VNi15Si8 in Cm / ML-r2SCAN meta-GGA / shear modulus: 68 GPa